cubic Ni3TiS4 [No. 215] by ML-DFT (r2SCAN) → resistivity ρ at 300 K 79 μΩ cm
a-In2O3–GeO2–WO3 (38.9 mol% In2O3, 45.8 mol% GeO2, 15.3 mol% WO3) by ML-r2SCAN+rVV10 (remark: a learned potential made the glass) → mass density (ρ) 6.09 g/cc
In0.6875Al0.3125As/In0.25Al0.75As on InP(001) by ML-HSE06 with spin–orbit coupling (remark: this method failed a lab check) → band offset CBM(second layer) − CBM(first layer) 0.56 eV
tetragonal MgCd2ZnSe4 [No. 82], nickel atom occupying a zinc lattice site by an ML model of the study of a defect (r2SCAN+rVV10, against HSE06's band edges) (remark: further charges may be stable) → E_form (mid-gap Fermi level, growth conditions favoring the defect) 0.58 eV
GaAs(100) with a TiAl3 overlayer by ML-DFT (r2SCAN) → γ_int 0.91 J/m²
rhombohedral TaRh5Ga4 [No. 166], (01-15) slab by ML-DFT (r2SCAN) → work function Φ 4.66 eV
tetragonal ScNiC2 [No. 123], neutral carbon-site vacancy, carbon chemical potential at its upper limit by ML-DFT (r2SCAN) → formation energy E_f 0.50 eV
Ta3SI3Br4 [P3m1] by ML-hybrid DFT (HSE06) → estimated energy gap 1.53 eV
trigonal BiCrTeO6 [No. 163], at 300 kelvin by ML-r2SCAN+U → isotope-pure lattice thermal conductivity (LTC) 6.4 W/(m·K)
a-SnO2–ZrO2–Al2O3 (54.9 mol% SnO2, 30.9 mol% ZrO2, 14.3 mol% Al2O3) by ML-DFT (r2SCAN) (remark: a learned potential made the glass) → ε(0) 15.1
orthorhombic La5Pt6 [No. 65], (010) slab by ML-DFT (r2SCAN) → work function Φ 2.66 eV
tetragonal YNbF6 [No. 81] by ML-DFT (r2SCAN) (remark: without LO-TO splitting) → highest-frequency Γ mode without LO–TO splitting 586 cm⁻¹
rhombohedral Na2Li2HfPdO6 [No. 148], chlorine atom occupying an oxygen lattice site by ML-r2SCAN with HSE06 band edges (remark: further charges may be stable) → transition level ε(+1/0) measured from the VBM 2.24 eV
triclinic C22H18CuN2O18Yb2 [No. 2] by ML-r2SCAN+rVV10 → heat of formation -0.82 eV atom⁻¹
monoclinic Y2As3Se [No. 6] by ML-DFT (r2SCAN) → unscreened plasma frequency 3.84 eV
tetragonal Ru4Pd3 [No. 139] by ML-DFT (r2SCAN) → K0 252 GPa
amorphous Zn67Ga15Zr10As8 oxide by ML-r2SCAN+rVV10 (remark: a learned potential made the glass) → formation energy per atom (E_form) -1.92 eV atom⁻¹
Re3Au on an a-ZrO2 substrate by ML-DFT (r2SCAN) (remark: a learned potential made the glass; this method failed a lab check) → EWF 4.43 eV
a-Ta2O5–BaO–SiO2 (48.1 mol% Ta2O5, 43 mol% BaO, 8.9 mol% SiO2) by ML-r2SCAN with HSE06's shift (remark: a learned potential made the glass; this method failed a lab check) → estimated optical band gap (Tauc) 4.97 eV
hexagonal AlAs [No. 186], (10-10) slab, from the bulk band edges by ML-DFT (r2SCAN) → ionization potential (IP) 5.54 eV
monoclinic Ca5Ce2Rh [No. 11], (100) slab by ML-DFT (PBEsol) → surface energy γ 0.53 J/m²
MgFePd4Cu2 [Pmm2] by ML-DFT (r2SCAN) → shear modulus G 52 GPa
orthorhombic RbSnBi [No. 62], (001) slab by ML-DFT (r2SCAN) → ionization potential (IP) 3.50 eV
Sc3Ti3Fe4CoGe8 [P-62m] by ML-DFT (r2SCAN) → K0 122 GPa
Rh(111)–orthorhombic perovskite-type LaInO3(001) interface by ML-r2SCAN+rVV10 with HSE06 band edges → n-type Schottky barrier height 1.85 eV
orthorhombic TiGeO4 [No. 35] by ML-DFT (r2SCAN) → ion-clamped dielectric constant 5.38
KTaO3/NaNbO3 grown on SrTiO3(001) by an ML model of a dielectric-dependent hybrid with spin–orbit coupling (remark: this method failed a lab check) → band offset CBM(second layer) − CBM(first layer) -0.28 eV
tetragonal YZnGe2 [No. 139], (001) slab by ML-DFT (r2SCAN) → surface energy γ 1.09 J/m²
AlN(0001) with a Na overlayer by ML-DFT (r2SCAN) → γ_int 1.77 J/m²
cubic TaIr3(100)/hexagonal LaSeF(10-10) stack by ML-r2SCAN+rVV10 (remark: this method failed a lab check) → work of separation 1.32 J/m²
tetragonal MgYb2O4 [No. 135], magnesium self-interstitial, growth conditions giving the lowest defect formation energy by ML-r2SCAN with HSE06 band edges (remark: further charges may be stable) → formation energy (EF = Eg/2) 0.98 eV
hexagonal YGa2(11-20)/cubic NiSi2(110) stack by ML-r2SCAN+rVV10 (remark: this method failed a lab check) → work of separation 2.32 J/m²